Q: What does ML-G0W0 with spin-orbit coupling give for Ca$_5$Ti$_2$N$_6$ [P-1, triclinic]?
A: The predicted band gap is 3.22 eV.

Q: What does ML-DFT-r2SCAN give for the K$_3$Gd$_2$V$_3$S$_{12}$(10-10) surface [P6$_3$, hexagonal]?
A: The surface energy is 0.28 J/m2.